Surrogate-model predictions

Im-3m Nb(111) on Fm-3m LaMg3(111) / surrogate r²SCAN+rVV10 / W_sep: 2.81 J/m2
cubic MgS(100)/rhombohedral Ba2BiSbO6(01-12) / surrogate r²SCAN+rVV10 / W_sep: 0.69 J/m2
orthorhombic Cu3Sn(100)/rhombohedral AgScO2(0001) / surrogate r²SCAN+rVV10 (remark: this method failed a lab check: work of separation) / W_sep: 1.9 J/m2
tetragonal TaO2(110)/antiperovskite Ti3InN(100) / surrogate r²SCAN+rVV10 / W_sep: 2.71 J/m2
L10 NbIr(110)/tetragonal Zr5Te4(110) / surrogate r²SCAN+rVV10 / W_sep: 2.27 J/m2
orthorhombic Mo2C(010)/cubic LaZn(110) / surrogate r²SCAN+rVV10 / W_sep: 3.41 J/m2
L12 NbIr3(100)/trigonal Ta2C(10-10) / surrogate r²SCAN+rVV10 / W_sep: 6.55 J/m2
Pnma NiSi(111) on P4/mmm FePd(001) / surrogate r²SCAN+rVV10 / W_sep: 4.24 J/m2
delafossite PtCoO2(01-12)/trigonal TiTe2(0001) / surrogate r²SCAN+rVV10 / W_sep: 0.58 J/m2
tetragonal V3B2(100)/monoclinic AlGa3N4(010) [wurtzite (11-20)] / surrogate r²SCAN+rVV10 (remark: this method failed a lab check: work of separation) / W_sep: 3.13 J/m2
tetragonal CuAlS2(101)/hexagonal BeO(10-10) / surrogate r²SCAN+rVV10 / W_sep: 0.47 J/m2
Cc Ga2Se3(010) on F-43m AlSb(110) / surrogate r²SCAN+rVV10 / W_sep: 0.64 J/m2